Compound & Symmetry & System & Theory & Remark & Result \\
\hline
film of AuSn on gallium nitride (000-1) & - & - & ML-r²SCAN & - & interfacial energy 1.3 J/m2 \\
Pbca zinc monoarsenide (100)/Fd-3m germanium (100), fit 2 & - & - & ML-r2SCAN+rVV10 with HSE06 band edges & - & ΔEv (ZnAs relative to Ge) -0.4 eV \\
amorphous Ta0.68Si0.2Al0.07La0.05O2.28 & - & - & ML-r2SCAN with HSE06's shift & a learned potential made the glass; this method failed a lab check & predicted Eg (Tauc) 4.9 eV \\
GdGa2AlO6 & C2/m & (100) surface & ML-r²SCAN & - & IP 6.5 eV \\